Predictions of a model fitted to DFT for known or invented materials:

amorphous Hf0.9Si0.1O1.45N0.36 on monolayer MoSe2; ML-r2SCAN with hybrid band edges (remark: a learned potential made the glass; this method failed a lab check); electron barrier: 1.71 eV
Be$_{0.6}$Ge$_{0.4}$O$_{1.4}$/AlGaAs$_2$ interface; ML-r2SCAN with hybrid band edges (remark: a learned potential made the glass; this method failed a lab check); electron barrier: 0.81 eV
Sm$_{0.9}$Zn$_{0.1}$O$_{1.45}$/1L-MoSe$_2$ interface; ML-r2SCAN with hybrid band edges (remark: a learned potential made the glass; this method failed a lab check; 4f levels left out); electron barrier: 2.74 eV
Dy$_{0.8}$Mg$_{0.2}$O$_{1.4}$/4H-SiC interface; ML-r2SCAN with hybrid band edges (remark: a learned potential made the glass; this method failed a lab check; 4f levels left out); electron barrier: -0.15 eV